{"formula": "ScHf5N5", "sg": "R3m", "xc": "ML-r²SCAN", "bulk modulus B [GPa]": 240}
{"formula": "Al9In9Ru4", "sg": "Fmm2", "xc": "ML-r²SCAN", "ωp [eV]": 2.48}